BiGaTi4C2 (space group P-6m2, hexagonal); ML-r2SCAN meta-GGA; K/μ 1.53
In3Pd2Sc3 (space group P-62m, hexagonal); ML-r2SCAN meta-GGA; K/μ 2.18
Y2FeCo2PIr4 (space group P1); ML-r2SCAN meta-GGA; K/μ 2.74
Pd3Lu8Y4O21 (space group I-42d, tetragonal); ML-r2SCAN meta-GGA; K/μ 2.49
Sc8Ga3Y3 (space group Immm, orthorhombic); ML-r2SCAN meta-GGA; K/μ 1.61
Co6CIr (space group P-6m2, hexagonal); ML-r2SCAN meta-GGA; K/μ 2.67
Cu4Fe6Ga25Al20 (space group P-1, triclinic); ML-r2SCAN meta-GGA; K/μ 1.73
Co3PdAu2 (space group P4/mmm, tetragonal); ML-r2SCAN meta-GGA; K/μ 3.17
MnIn3Sr4 (space group Pmm2, orthorhombic); ML-r2SCAN meta-GGA; K/μ 1.70
AlNaK2O3 (space group C2/m, monoclinic); ML-r2SCAN meta-GGA; K/μ 2.07
Au2Pd2Ag2Tm (space group I212121, orthorhombic); ML-r2SCAN meta-GGA; K/μ 3.13
Sc6Sb3P3SeS4 (space group P21/m, monoclinic); ML-r2SCAN meta-GGA; K/μ 1.65
Cu3In7Mg18Ca2 (space group R-3, rhombohedral); ML-r2SCAN meta-GGA; K/μ 1.84
CuIr2Y2 (space group Immm, orthorhombic); ML-r2SCAN meta-GGA; K/μ 3.32
WCa4N4 (space group P-1, triclinic); ML-r2SCAN meta-GGA; K/μ 2.01
Sc3AgAl3Si2 (space group P-62m); ML-r2SCAN meta-GGA; K/μ 1.71
Bi2Au2LaSr (space group P-3m1, trigonal); ML-r2SCAN+rVV10; K/μ 2.19
FeY3O6 (space group R-3, rhombohedral); ML-r2SCAN+U; K/μ 2.37
Ca7B4O13 (space group C2/c, monoclinic); ML-r2SCAN+rVV10; K/μ 2.08
Pb4Sn6Ag5Br25 (space group R3c, rhombohedral); ML-r2SCAN+rVV10; K/μ 2.72
Ca2Pd4Ga3Ge (space group P-4m2); ML-r2SCAN meta-GGA; K/μ 5.10
Ra2NbO9Sb2F (space group P21, monoclinic); ML-r2SCAN meta-GGA; K/μ 1.86
Fe2TiSb4 (space group C2/m); ML-r2SCAN meta-GGA; K/μ 1.58
Co2Al4HfCaSi (space group I4/mmm, tetragonal); ML-r2SCAN meta-GGA; K/μ 1.50
Mn3Sb2Te2AsS4 (space group Immm, orthorhombic); ML-r2SCAN meta-GGA; K/μ 2.01
InPt2Sc3 (space group P4/mmm, tetragonal); ML-r2SCAN meta-GGA; K/μ 2.57
Zn6GaNi5 (space group Immm, orthorhombic); ML-r2SCAN meta-GGA; K/μ 2.77
CaCrF4 (space group C2/m); ML-r2SCAN+U; K/μ 2.58
Pt4AsBi3 (space group Imm2, orthorhombic); ML-r2SCAN meta-GGA; K/μ 4.44
Hf2Zn2BaO7 (space group I4/mmm, tetragonal); ML-r2SCAN meta-GGA; K/μ 2.19
Ga4Ba3Te2S9 (space group Cccm, orthorhombic); ML-r2SCAN+rVV10; K/μ 1.91
VHfCsO5 (space group Pna21, orthorhombic); ML-r2SCAN meta-GGA; K/μ 1.84